# Properties predicted by machine learning for real and hypothetical materials (not simulated directly)

## BaCdSe2 [Pnma]
ML-r2SCAN and r2SCAN+rVV10 results
electronic permittivity: 6.29

## SrPd2Sn [Pnma]
ML-r2SCAN results
plasma frequency: 3.40 eV

## Li4ThOsO6 [C2]
ML-HSE06 results
estimated band gap: 1.68 eV

## ScNi2 on AlGaAs2(001)
ML-r2SCAN results
interface energy: 0.23 J/m²

## interface of β-(Al0.75Ga0.25)2O3 with β-Al1.25In0.25Ga0.5O3 on a (001) β-Ga2O3 substrate
an ML model of a dielectric-dependent hybrid with spin–orbit coupling results
remark: this method failed a lab check
hole barrier from the first layer into the second: -0.07 eV

## Pd2(PO4)3 [R-3]
ML-r2SCAN+U results
plasma frequency: 0.64 eV

## Sc5Pd4Ge6 [Immm]
ML-r2SCAN results
formation energy: -0.92 eV/atom

## NaMgAlAs2 [P2/m], As_i
ML-HSE06 results
remark: further charges may be stable
transition level above valence band (0/-1): 0.88 eV

## CsGa(SO4)2 [P-3]
ML-HSE06 results
estimated band gap: 7.07 eV

## ScPd5 [C2/m]
ML-r2SCAN+D4 results
shear modulus: 57 GPa

## amorphous SiO2/HfO2 with a mixed-oxide dipole layer (50% Dy, 50% Ra)
ML-r2SCAN results
remark: a learned potential made the glass; this method failed a lab check; the HfO2 is largely crystalline
threshold shift: -0.767 V

## LiBeGaAs2 [P-4m2]
ML-r2SCAN results
remark: without LO-TO splitting
highest zone-center phonon frequency: 504 cm-1